Surrogate-model predictions

Q: What does estimated r²SCAN+rVV10 give for cubic CoAl (110) on rhombohedral InSe (0001) (remark: this method failed a lab check: work of separation)?
A: The work of interfacial separation is 0.8 J m-2.

Task: estimate the estimated r²SCAN+rVV10 result for cubic LaMg (110) on orthorhombic CoGe₂ (110).
Answer: work of interfacial separation 2.73 J m-2

Q: What does estimated r²SCAN+rVV10 give for NaCl-type TbAs (100) on loellingite FeAs₂ (010) (remark: this method failed a lab check: work of separation)?
A: The work of interfacial separation is 0.79 J m-2.

Task: estimate the estimated r²SCAN+rVV10 result for a Zr (0001)/KBr (001) stack (remark: this method failed a lab check: a work of adhesion's change between two substrates).
Answer: work of separation (WoS) 0.65 J m-2